Crystal	Space group	System	Theory	Result
CuMg₂Au₂(103) slab	#139	-	ML-RPBE	CO adsorption energy (RPBE) -0.3 eV
ZrCo₂Ni₃(010) slab	#65	-	ML-RPBE	adsorption energy of atomic hydrogen at the GGA-RPBE level -0.7 eV
Lu2Ni21C6	Fm-3m	(111) surface	ML-RPBE	adsorption energy of atomic hydrogen at the GGA-RPBE level -0.6 eV
CaMoO4	F-43m	(331) surface	ML-RPBE	adsorption energy of atomic carbon at the GGA-RPBE level 4.7 eV
Pr₂GeS(101̄4) slab	#166	-	an ML model of the study of adsorption in HSE06+D4 (starting from r2SCAN's structures)	ΔE_H* (HSE06+D4) -0.3 eV
SrTe5Sn3	Cmcm	(130) surface	ML-RPBE	adsorption energy of atomic chlorine at the GGA-RPBE level -0.4 eV
Th5ZrN5	C2/m	(010) surface	ML-RPBE	adsorption energy of atomic hydrogen at the GGA-RPBE level -0.6 eV
AgSn₂Sb₃(010) slab	#9	-	an ML model of the study of adsorption in HSE06+D4 (starting from r2SCAN+rVV10's structures)	HSE06-D4 adsorption energy of HCOO -1.2 eV
YTh₂TaN₂(011̄2) slab	#164	-	an ML model of the study of adsorption in HSE06 (starting from r2SCAN's structures)	E_ads(Cl) from HSE06 -3.0 eV
Y₃Ti₆Al₃N₈O₄(201) slab	#65	-	ML-RPBE	CO adsorption energy (RPBE) -1.2 eV
Ta5Au	Cmmm	(221) surface	an ML model of the study of adsorption in HSE06+D4 (starting from r2SCAN+rVV10's structures)	HSE06-D4 adsorption energy of CO -3.2 eV
Hf6Mn2ZnRh3	P-4	(101) surface	an ML model of the study of adsorption in HSE06+D4 (starting from r2SCAN+rVV10's structures)	ΔE_O* (HSE06+D4) -3.0 eV